| Formula | Theory | Remark | Electron barrier [eV] |
|---|---|---|---|
| Si/a-La2O3 interface | ML-r²SCAN with hybrid band edges, after melting in r²SCAN | this method failed a lab check | 1.75 |
| InSb/a-Sc0.8Nb0.2O1.7 interface | ML-r²SCAN with hybrid band edges | a learned potential made the glass; this method failed a lab check | 2.68 |
| GaAs/a-Be0.8Pr0.2O1.1 interface | ML-r²SCAN with hybrid band edges | a learned potential made the glass; this method failed a lab check; 4f levels left out | 2.67 |
| monolayer MoS2/a-Ge0.6Ga0.4O1.8 interface | ML-r²SCAN with hybrid band edges | a learned potential made the glass; this method failed a lab check | 0.32 |
| Ga2AsSb/a-Ta0.8Zr0.2O2.4 interface | ML-r²SCAN with hybrid band edges | a learned potential made the glass; this method failed a lab check | 1.63 |
| SiGe/a-La0.9In0.1O1.5 interface | ML-r²SCAN with hybrid band edges | a learned potential made the glass; this method failed a lab check | 1.90 |
| 4H-SiC/a-Nd2Si2O7 interface | ML-r²SCAN with hybrid band edges | a learned potential made the glass; this method failed a lab check; 4f levels left out | 1.62 |
| GaN/a-Hf0.8P0.2O1.8N0.2 interface | ML-r²SCAN with hybrid band edges | a learned potential made the glass; this method failed a lab check | 2.20 |